These calculated values have been blurred a little, so none is exact

## α-quartz O2Si [P3221], defect pair of a substitutional Mg impurity at the Si site and a substitutional C impurity at the O site
approximate DFT-HSE06 results
remark: C_O–Mg_Si(+1) may not be converged
binding energy of the complex (positive = bound) for C_{O}^{2+} + Mg_{Si}^{-} → (C_{O}-Mg_{Si})^{+}: 7.45 eV

## hexagonal La2O3, Hf diffusing interstitially, q=+2, unpaired electrons: 2
approximate DFT-r2SCAN results
remark: The lowest form's or the saddle's largest moves, in the smaller cell and then in HSE06, add up to over 0.8 Å, so HSE06's value is less sure
migration energy for two-dimensional diffusion in the (0 0 1) plane: 2.16 eV

## 4H-CSi, Cr diffusing interstitially, q=0
approximate DFT-HSE06 results
remark: At the highest saddle the closed shell isn't the lowest electronic state; If the spin changes on the way, to 2 unpaired electrons, the barrier in r2SCAN in the smaller cell could be as low as 3.01 eV; If the spin changes on the way, to 4 unpaired electrons, the barrier in r2SCAN could be as low as 2.60 eV; If the spin changes on the way, to 4 unpaired electrons, the barrier in HSE06 could be as low as 2.50 eV
migration energy for two-dimensional diffusion in the (0 0 1) plane: 2.9 eV

## bixbyite O3Sc2, vacancy-assisted diffusion of substitutional Y on Sc sites, q=-3
approximate DFT-r2SCAN results
migration barrier along [1 1 -1]: 2.79 eV